Estimates from a network trained on simulations for materials that may not exist

Calculations on NiS(10-11) with a CoGe(100) overlayer with ML-r²SCAN+rVV10 (remark: this method failed a lab check) yield a work of separation W_sep of 2.1 J/m2.